Surrogate-model predictions

formula	method	remark	result
Ti(0001) on Hf-ended SrHfO3(101) (orthorhombic perovskite structure)	estimated r²SCAN+rVV10	this method failed a lab check: a work of adhesion's change between two substrates	interfacial cleavage energy 2.19 J m-2
Pm-3m HoHg(110) on Pm-3m BaZrO3(110)	estimated r²SCAN+rVV10	this method failed a lab check: work of separation	work of separation (WoS) 1.65 J m-2
hexagonal PtSb(10$\bar{1}$0)/monoclinic Ba$_2$ZnO$_3$(001)	estimated r²SCAN+rVV10	this method failed a lab check: work of separation	work of separation (WoS) 0.8 J m-2
fcc Au(111)/cubic LaPd$_3$(100)	estimated r²SCAN+rVV10	-	work of separation (WoS) 2.67 J m-2